Machine-learning estimates for known or invented materials (not simulated directly)

Compound, Theory, n-type SBH [eV]
CuAu(101) on Sr-ended SrHfO3(101) (orthorhombic perovskite structure), ML-r²SCAN+rVV10 with HSE06 band edges, 2.98
AgMg(110) in contact with GeO2(110) (rutile structure), ML-r²SCAN+rVV10 with HSE06 band edges, 0.43
V(110) in contact with CaZrO3(001) (orthorhombic perovskite structure), ML-r²SCAN+rVV10 with HSE06 band edges, 0.91
Ni(111) in contact with CdF2(111) (fluorite structure), ML-r²SCAN+rVV10 with HSE06 band edges, 0.55